These calculated values have been blurred a little, so none is exact.

Result for migration of the Mn interstitial in hexagonal La2O3 (P-3m1, 2+ charge state, unpaired electrons: 5) (remark: The lowest form's or the saddle's largest moves, in the smaller cell and then in HSE06, add up to over 0.8 Å, so HSE06's value is less sure), approximate r2SCAN level, migration barrier in the (0 0 1) plane: 0.81 eV.
If approximate HSE06 is used for Mo migration by the interstitial mechanism in HfO2 (P21/c, monoclinic, charge +2, unpaired electrons: 2), the resulting migration energy along [1 0 1] is about 3.18 eV.
Modelling migration of the Fe interstitial in zinc-blende BN (F-43m, 2+ charge state) (remark: At the highest saddle the closed shell isn't the lowest electronic state) with approximate HSE06, one finds that the barrier to long-range migration in three dimensions is 3.6 eV.
Based on approximate HSE06, the migration barrier in the (0 0 1) plane for C migration by the interstitial mechanism in YOF (R-3m, rhombohedral, charge -2) (remark: At the highest saddle the closed shell isn't the lowest electronic state) is estimated at 2.62 eV.
With approximate HSE06, the migration barrier in the (0 0 1) plane for migration of the Ar interstitial in rhombohedral FOY (R-3m, neutral charge state) is about 0.84 eV.
The approximate r2SCAN functional places the migration barrier in the (0 0 1) plane for migration of the C interstitial in AlN (2+ charge state) at 1.38 eV.
We consider migration of the Pd interstitial in bixbyite O3Y2 (Ia-3, neutral charge state), for which the approximate HSE06 barrier to long-range migration in three dimensions is about 0.9 eV.
